Fm-3m SrO(100) on P63/mmc WSe2(0001) by ML-r2SCAN+rVV10 → shortest nearest-neighbour distance across the interface 3.35 angstrom